Surrogate-model predictions for known or invented materials (not simulated directly).

[ML-r2SCAN+rVV10] AuCuCl₄ in C2/c: conduction-band effective mass = 2.69 m_0
[ML-r2SCAN+rVV10] C₁₄H₁₀CdN₆S₂ in P-1: conduction-band effective mass = 5.5 m_0